compound; space group; functional; remark; result
bilayer CaCl2O4; -; ML-r²SCAN+rVV10; this method failed a lab check; ideal work of separation 0.309 J/m^2
AcOBr(001) with an Al(111) overlayer; -; ML-r²SCAN+rVV10 with HSE06 band edges; this method failed a lab check; ΦBn 1.63 eV
glassy TaAlOxNy (Ta:Al = 66:34, O:N = 78:22); -; ML-DFT-HSE06; a learned potential made the glass; estimated bandgap energy with band tails included 3.58 eV
MnGeOS; No. 29; ML-DFT-HSE06; -; estimated VBM–CBM gap 2.53 eV